Task: estimate the ML-r2SCAN+rVV10 with HSE06 band edges result for Ir(111)/ZrSe₃ monolayer (remark: this method failed a lab check).
Answer: electron injection barrier 0.27 eV